Estimated by a model fitted to DFT

At the ML-estimated HSE06 level, Ba replacing an Al atom next to O replacing an Al atom in α-Al2O3 [R-3c] shows a stabilization energy of the pair in Ba_Al(+1) + O_Al(+2) → Ba_Al–O_Al(+3) of 1.59 eV.
According to ML-predicted HSE06, an yttrium atom occupying a gallium site beside tantalum replacing a gallium atom in wurtzite GaN has a binding energy (positive if they attract) (Ta_Ga(+1) + Y_Ga(0) → Ta_Ga–Y_Ga(+1)) of 0.24 eV.
At the ML-estimated HSE06 level, migration of interstitial bromine in SiO2 [P3221] (α-quartz, charge +1) shows an energy barrier for diffusion (excluding formation) of 0.53 eV.
At the estimated HSE06 level, Y on Zn's site next to a vacancy of O in wurtzite ZnO [P63mc] shows a binding energy (positive if they attract) (between neutral defects) of -0.09 eV.
At the ML-r2SCAN level, nitrogen migration by the vacancy mechanism in CaF2 [Fm-3m] (fluorite-type, on F's site, paired with a vacancy of F, charge +1) shows a migration barrier of 1.28 eV.
At the ML-predicted HSE06 level, Cu on Ti's site next to interstitial F in anatase TiO2 (remark: shallow levels aren't counted) shows a 0/-1 charge-state transition energy above the VBM of 1.07 eV.
According to ML-r2SCAN, He_int in the +2 charge state in Si3N4 [P63/m] (β-phase) has a migration barrier of 0.29 eV.
According to surrogate HSE06, Al on Ga's site next to Li on In's site in CuAu-I ordered InGaAs2 (an ordered alloy) (remark: shallow levels aren't counted) has a thermodynamic charge transition level (-1/-2) from the valence band of 0.24 eV.
According to ML-estimated r2SCAN, interstitial Ta, q = +5 in WS2 (bulk 2H) has a kinetic barrier to long-range diffusion of 1.47 eV.
According to surrogate HSE06, Li on the Ga sublattice adjacent to the F_As substitutional defect in zinc-blende GaAs [F-43m] has a fixed-charge binding energy for F_As(+2) + Li_Ga(-2) → F_As–Li_Ga(0) of 2.32 eV.
At the estimated HSE06 level, Sr on Be's site next to interstitial Cr in wurtzite BeO shows a binding energy for Sr_Be(0) + Cr_i(-1) → Sr_Be–Cr_i(-1) of 1.02 eV.
According to estimated r2SCAN, the interstitial Cu atom [-1] in Si [Fd-3m] (diamond-cubic) has a kinetic barrier to long-range diffusion of 0.53 eV.
At the ML-estimated HSE06 level, a complex of Al at a Zr site and Ba in place of one Zr atom in baddeleyite (ZrO2) shows a pair binding energy at total charge -3 of 0.57 eV.
According to surrogate HSE06, As on the Ge sublattice as a nearest neighbour of a single Cd atom replacing Ge in rutile GeO2 has a complex binding energy for total charge +1 of 0.39 eV.
At the ML-r2SCAN level, the Cd_Au–V_Au complex in Au [Fm-3m] (fcc) shows a diffusion barrier of 0.92 eV.
According to estimated HSE06, Na on Ga's site next to a vacancy of P in zinc-blende GaP (remark: shallow levels aren't counted) has a transition level above valence band (-2/-3) of 1.94 eV.
At the ML-HSE06 level, Ge substituting for Zn with Ti occupying one Zn site as its nearest neighbour in crystalline InGaZnO4, with Ga and Zn ordered in rows shows a binding energy with pair and constituents neutral of -0.86 eV.
According to ML-predicted HSE06, Au replacing a C atom next to a C_i interstitial in 4H-SiC (remark: shallow levels aren't counted) has a transition level above valence band (+2/+1) of 0.59 eV.
According to estimated HSE06, I substituting for Te adjacent to La at a site normally held by Zn in ZnTe [F-43m] (remark: shallow levels aren't counted) has a position of the +2/0 level above the VBM of 2.06 eV.
According to estimated HSE06, a complex of Y on the B sublattice and the Ta_B substitutional defect at nearest-neighbour separation in zinc-blende BAs has a complex binding energy for total charge 0 of 0.21 eV.
According to ML-estimated HSE06, interstitial Li next to W occupying one Hf site in polar orthorhombic HfO2 has a Fermi-level-dependent binding energy at mid-gap of 0.12 eV.
At the ML-estimated HSE06 level, C substituting for B next to La on the B site in h-BN shows a E_B (neutral) of 0.92 eV.
At the ML-estimated HSE06 level, the nearest-neighbour pair of the V_Cd defect and Hf substituting for Cd in zinc-blende CdTe [F-43m] shows a neutral complex dissociation energy of 3.1 eV.
According to ML-HSE06, a nearest-neighbor pair of a Ni_i interstitial and substitutional Ca on the La sublattice in A-La2O3 (remark: shallow levels aren't counted) has a thermodynamic charge transition level (-1/-2) from the valence band of 5.15 eV.